Learned estimates of DFT results

SrAgCuSe2 in C2/m
functional: ML-r2SCAN, quasi-harmonic to first order
direction-averaged linear expansion coefficient αL(300 K) computed with the r2SCAN functional: 19.0 10⁻⁶/K

InAl2AsSb2 in I-4m2
functional: ML-r2SCAN+rVV10, quasi-harmonic to first order
direction-averaged linear expansion coefficient αL(300 K) computed with the r2SCAN functional: 4.8 10⁻⁶/K

Hf3Cr3Tl2 in Ia-3d
functional: ML-r2SCAN, quasi-harmonic to first order
direction-averaged linear expansion coefficient αL(300 K) computed with the r2SCAN functional: 12.1 10⁻⁶/K

Y6LuScS3O9 in Ccc2
functional: ML-r2SCAN, quasi-harmonic to first order
direction-averaged linear expansion coefficient αL(300 K) computed with the r2SCAN functional: 8.5 10⁻⁶/K

CuNi4Al3 in Im-3m
functional: ML-r2SCAN, quasi-harmonic to first order
direction-averaged linear expansion coefficient αL(300 K) computed with the r2SCAN functional: 11.8 10⁻⁶/K

Ga5Ag5Se4S6 in P2_1
functional: ML-r2SCAN+rVV10, quasi-harmonic to first order
direction-averaged linear expansion coefficient αL(300 K) computed with the r2SCAN functional: 6.7 10⁻⁶/K

LuTi6GaIrAu in P6_3/mmc
functional: ML-r2SCAN, quasi-harmonic to first order
direction-averaged linear expansion coefficient αL(300 K) computed with the r2SCAN functional: 8.5 10⁻⁶/K

Y3Co4Al4 in I-43m
functional: ML-r2SCAN, quasi-harmonic to first order
direction-averaged linear expansion coefficient αL(300 K) computed with the r2SCAN functional: 10.0 10⁻⁶/K

Rb4MoS5 in P2_1
functional: ML-r2SCAN, quasi-harmonic to first order
direction-averaged linear expansion coefficient αL(300 K) computed with the r2SCAN functional: 28.6 10⁻⁶/K

Mg2Zr2Se3O3 in Pm
functional: ML-r2SCAN, quasi-harmonic to first order
direction-averaged linear expansion coefficient αL(300 K) computed with the r2SCAN functional: 9.4 10⁻⁶/K

Sc4SiGe3O14 in P2_1/m
functional: ML-r2SCAN, quasi-harmonic to first order
direction-averaged linear expansion coefficient αL(300 K) computed with the r2SCAN functional: 5.5 10⁻⁶/K

In2Ga3P3S3 in Pmm2
functional: ML-r2SCAN+rVV10
αV/3 at 300 K: 5.7 10⁻⁶/K

Sc6Sn5Au11 in P-1
functional: ML-r2SCAN, quasi-harmonic to first order
direction-averaged linear expansion coefficient αL(300 K) computed with the r2SCAN functional: 14.5 10⁻⁶/K

ScTi2Zn5Ag10Hg3 in P2/m
functional: ML-r²SCAN
αV/3 at 300 K: 19.6 10⁻⁶/K

RaSr2La3F15 in C2/c
functional: ML-r2SCAN+rVV10, quasi-harmonic to first order
direction-averaged linear expansion coefficient αL(300 K) computed with the r2SCAN functional: 15.9 10⁻⁶/K

Li9MnFe6CoP8O34 in P-4
functional: ML-r2SCAN+U
αV/3 at 300 K: 9.5 10⁻⁶/K

AgCu2AlS4 in I-42m
functional: ML-r²SCAN
αV/3 at 300 K: 7.8 10⁻⁶/K

Al4As3N in C2/m
functional: ML-r²SCAN
αV/3 at 300 K: 5.2 10⁻⁶/K

MgZrO3 in R3c
functional: ML-r²SCAN
αV/3 at 300 K: 7.5 10⁻⁶/K

anti-bixbyite Mg3P2
functional: ML-r²SCAN
αV/3 at 300 K: 9.2 10⁻⁶/K

CaYCuO3 in Pbcm
functional: ML-r2SCAN, quasi-harmonic to first order
direction-averaged linear expansion coefficient αL(300 K) computed with the r2SCAN functional: 6.1 10⁻⁶/K

SrRu2Ge in Cmcm
functional: ML-r2SCAN, quasi-harmonic to first order
direction-averaged linear expansion coefficient αL(300 K) computed with the r2SCAN functional: 9.6 10⁻⁶/K

Ba3SrGa8Fe6Si2 in P6_3/mmc
functional: ML-r²SCAN
αV/3 at 300 K: 14.3 10⁻⁶/K

CaGe4O9 in P4/n
functional: ML-r2SCAN+U
αV/3 at 300 K: 7.3 10⁻⁶/K